* ScRu2Zn intermetallic [P4/mmm, no. 123]: ML-r²SCAN width of the hyperbolic frequency range 0.000 eV
* La2ZrIr9 intermetallic [R-3m, no. 166]: ML-r²SCAN width of the hyperbolic frequency range 0.000 eV
* ordered AuSn0.5Ge0.5Te2 [I-4, no. 82]: ML-r2SCAN+rVV10 width of the hyperbolic frequency range 0.000 eV
* Ag7Pd5 intermetallic [C2/m, no. 12]: ML-r²SCAN width of the hyperbolic frequency range 0.000 eV
* Au6BeAl intermetallic [I4/mmm, no. 139]: ML-r²SCAN width of the hyperbolic frequency range 0.000 eV
* Au4Pt intermetallic [I4/m, no. 87]: ML-r²SCAN width of the hyperbolic frequency range 0.000 eV
* CaCu2Si (calcium copper silicide) [Cmcm, no. 63]: ML-r²SCAN width of the hyperbolic frequency range 0.000 eV
* FeCo2Zn2 [C2/m]: ML-r²SCAN width of the hyperbolic frequency range 0.000 eV
* Ir2Hf4AlGe3 (iridium hafnium aluminum germanide) [C2/m, no. 12]: ML-r²SCAN width of the hyperbolic frequency range 0.000 eV
* Y4Au9Fe13 intermetallic [P-6m2, no. 187]: ML-r²SCAN width of the hyperbolic frequency range 0.000 eV
* Ba2GaBi4 [I4/mmm]: ML-r2SCAN+rVV10 width of the hyperbolic frequency range 0.162 eV
* CrIr2Ag intermetallic [Pmma, no. 51]: ML-r²SCAN width of the hyperbolic frequency range 0.000 eV